Estimated by a model fitted to DFT

| Formula | Theory | Remark | Work of separation [J/m²] |
|---|---|---|---|
| film of body-centered tetragonal In(110) on cubic V₃Si(100) | estimated r2SCAN+rVV10 | - | 2.5 |
| film of NaCl-type ErAs(100) on cubic ScPt₃(111) | estimated r2SCAN+rVV10 | - | 2.5 |
| film of Al(001) on Pd₂Si(101̄1) | estimated r2SCAN+rVV10 | this method has passed no lab check, and failed one on pairs that react | 2.8 |
| F-43m AlP(110) on Cmcm SnSe(010) | estimated r2SCAN+rVV10 | - | 0.4 |
| film of orthorhombic PtGe(011) on hexagonal Cr₂AlC(0001) | estimated r2SCAN+rVV10 | - | 3.2 |
| film of Os(0001) on GaN(101̄0) | estimated r2SCAN+rVV10 | this method failed its lab check | 2.4 |
| film of tetragonal RbN₃(001) on cubic AlSb(110) | estimated r2SCAN+rVV10 | - | 0.7 |
| film of wurtzite CuI(0001)B on orthorhombic PbBr₂(001) | estimated r2SCAN+rVV10 | - | 0.2 |